Output of a DFT surrogate (not simulated directly):

compound; symmetry; theory; result
NiCr2Nb3(PO4)6; P1; ML-r2SCAN+U shifted to the HSE06 gap; long-wavelength refractive-index anisotropy 0.110
Cu3Pt2; R-3; ML-r2SCAN meta-GGA; reflectance R(λ_dip) 57.0 %